# Machine-learning estimates (not calculations)

Ba2SrCa in Immm | ML-r²SCAN | shear modulus of elasticity: 6.2 GPa
HfZr6NbO2 in P4/mbm | ML-r²SCAN+D4 | shear modulus of elasticity: 69 GPa
SrHfO3/NaTa0.5Sb0.5O3 interface, pseudomorphic on SrTiO3(001) | an ML model of a dielectric-dependent hybrid+SOC (remark: this method failed a lab check) | valence band discontinuity ΔE_v (positive if higher in the first layer): 0.27 eV
Sc2AgSn3 in C2/c, (22-1) surface | ML-r²SCAN | surface energy per unit area: 0.82 J/m2
Na(110) on α-cristobalite-type SiO2(001) | ML-r²SCAN+rVV10 (remark: this method failed a lab check) | work of interfacial separation per unit area: 1.71 J/m2
Si39BC39As in P1 | ML-r²SCAN | formation energy from the elements: -0.25 eV/atom
SrIn2SnN4(110) surface in Pmn2_1 | an ML model of the study of adsorption in HSE06 (starting from r²SCAN+rVV10's structures) | adsorption energy E_ads of S at the HSE06 level: -0.71 eV
KRb2CrFe2F10 in P2_1/c | ML-r²SCAN+U (remark: without LO-TO splitting) | highest phonon wavenumber at q = 0 (without LO–TO splitting): 580 cm⁻¹
Ca4La5N13 in P-3m1 | ML-r²SCAN, from the Fermi surface | average plasma frequency: 2.04 eV
ZrNb3Ni4C8 in Fd-3m | ML-r²SCAN | predicted bandgap: 0.00 eV
Cs3CrF6 in Fm-3m | ML-r²SCAN+U | formation energy from the elements: -3.11 eV/atom
melt-quenched amorphous Te62Se23As9Sb6 | ML-r²SCAN with HSE06's shift (remark: a learned potential made the glass; this method failed a lab check) | predicted optical band gap (Tauc): 0.63 eV
amorphous Ni71La21In8 oxide | ML-r²SCAN with HSE06's shift (remark: a learned potential made the glass; this method failed a lab check) | predicted optical band gap (Tauc): 3.79 eV
Y6Sc2CoCu3Ir8 in P6_3mc | ML-r²SCAN | plasma frequency ω_p: 2.16 eV
amorphous In27Ga10Sb6Se57 | ML-r²SCAN+rVV10 (remark: a learned potential made the glass) | modulus of elasticity in tension: 33.5 GPa
La2AuGa2 in C2/m | ML-r²SCAN | plasma frequency ω_p: 2.29 eV